Estimates, from a fitted model

Table. ML-estimated modulus of elasticity [gigapascals].
SnS3, 46
CeNi2.2Pt1.5Ge0.5 (I4/mmm, tetragonal), 150
La2Ni9Sn, 150
V4W5, 240
Pt0.97Au0.03, 170
CuBTeO, 60
SnAu3, 60
Zr0.6Nb0.4C, 460